ML estimates for materials that may not exist:

[ML-r²SCAN] SiO2/HfO2 (amorphous, oxide dipole layer with Al/Nd = 50/50) (remark: a learned potential made the glass; this method failed a lab check; the HfO2 is largely crystalline): Vth change = -0.307 V
[ML-r²SCAN] SiO2/HfO2 (amorphous, oxide dipole layer with Mg/Y = 50/50) (remark: a learned potential made the glass; this method failed a lab check; the HfO2 is largely crystalline): Vth change = -0.371 V
[ML-r²SCAN] amorphous SiO2/HfO2 with a mixed-oxide dipole layer (50% Ca, 50% C, 3.6×10¹⁴ cations/cm²) (remark: a learned potential made the glass; this method failed a lab check; the HfO2 is largely crystalline): Vth change = -0.741 V
[ML-r²SCAN] SiO2/HfO2 (amorphous, oxide dipole layer with Ce/Te = 50/50) (remark: a learned potential made the glass; this method failed a lab check; the HfO2 is largely crystalline): Vth change = -0.630 V
[ML-r²SCAN] amorphous SiO2/HfO2 with an oxide layer of 75% Ba and 25% Li (remark: a learned potential made the glass; this method failed a lab check; the HfO2 is largely crystalline): Vth change = -1.304 V
[ML-r²SCAN] SiO2/HfO2 (amorphous, oxide dipole layer with Ti/U = 75/25) (remark: a learned potential made the glass; this method failed a lab check; the HfO2 is largely crystalline): Vth change = -0.181 V
[ML-r²SCAN] amorphous SiO2/HfO2 with an oxide layer of Ga (remark: a learned potential made the glass; this method failed a lab check; the HfO2 is largely crystalline): Vth change = 0.134 V
[ML-r²SCAN] SiO2/HfO2 (amorphous, oxide dipole layer with Eu/Be = 75/25) (remark: a learned potential made the glass; this method failed a lab check; the HfO2 is largely crystalline): Vth change = -0.345 V
[ML-r²SCAN] amorphous SiO2/HfO2 with an oxide layer of 75% V and 25% Lu (remark: a learned potential made the glass; this method failed a lab check; the HfO2 is largely crystalline): Vth change = -0.147 V
[ML-r²SCAN] amorphous SiO2/HfO2 with an oxide layer of 75% Ca and 25% Ti (remark: a learned potential made the glass; this method failed a lab check; the HfO2 is largely crystalline): Vth change = -0.660 V
[ML-r²SCAN] SiO2/HfO2 (amorphous, oxide dipole layer with Pm/Gd = 50/50) (remark: a learned potential made the glass; this method failed a lab check; the HfO2 is largely crystalline): Vth change = -0.509 V
[ML-r²SCAN] SiO2/HfO2 (amorphous, oxide dipole layer with Zr/Nb = 75/25) (remark: a learned potential made the glass; this method failed a lab check; the HfO2 is largely crystalline): Vth change = -0.087 V
[ML-r²SCAN] amorphous SiO2–HfO2 dielectric stack incorporating an interlayer of strontium oxide (remark: a learned potential made the glass; this method failed a lab check; the HfO2 is largely crystalline): Vth change = -1.148 V
[ML-r²SCAN] amorphous SiO2/HfO2 with an oxide layer of 50% Sr and 50% Ho (remark: a learned potential made the glass; this method failed a lab check; the HfO2 is largely crystalline): Vth change = -0.799 V
[ML-r²SCAN] SiO2/HfO2 (amorphous, oxide dipole layer with Ho/V = 50/50) (remark: a learned potential made the glass; this method failed a lab check; the HfO2 is largely crystalline): Vth change = -0.197 V
[ML-r²SCAN] SiO2/HfO2 (amorphous, oxide dipole layer with Dy/V = 50/50) (remark: a learned potential made the glass; this method failed a lab check; the HfO2 is largely crystalline): Vth change = -0.222 V
[ML-r²SCAN] SiO2/HfO2 (amorphous, oxide dipole layer with Ca/In = 50/50) (remark: a learned potential made the glass; this method failed a lab check; the HfO2 is largely crystalline): Vth change = -0.582 V
[ML-r²SCAN] SiO2/HfO2 (amorphous, oxide dipole layer with Zr/Pa = 75/25) (remark: a learned potential made the glass; this method failed a lab check; the HfO2 is largely crystalline): Vth change = -0.096 V
[ML-r²SCAN] amorphous SiO2/HfO2 with an oxide layer of 75% Ta and 25% Zr (remark: a learned potential made the glass; this method failed a lab check; the HfO2 is largely crystalline): Vth change = -0.155 V
[ML-r²SCAN] SiO2/HfO2 (amorphous, oxide dipole layer with In/Al = 75/25) (remark: a learned potential made the glass; this method failed a lab check; the HfO2 is largely crystalline): Vth change = -0.096 V
[ML-r²SCAN] SiO2/HfO2 (amorphous, oxide dipole layer with Sc/Sr = 75/25) (remark: a learned potential made the glass; this method failed a lab check; the HfO2 is largely crystalline): Vth change = -0.453 V
[ML-r²SCAN] amorphous SiO2/HfO2 with an oxide layer of 75% Po and 25% Eu (remark: a learned potential made the glass; this method failed a lab check; the HfO2 is largely crystalline): Vth change = -0.819 V
[ML-r²SCAN] SiO2/HfO2 (amorphous, oxide dipole layer with Be/Y = 75/25) (remark: a learned potential made the glass; this method failed a lab check; the HfO2 is largely crystalline): Vth change = -0.070 V
[ML-r²SCAN] amorphous SiO2/HfO2 with an oxide layer of 50% Lu and 50% Ga (remark: a learned potential made the glass; this method failed a lab check; the HfO2 is largely crystalline): Vth change = -0.083 V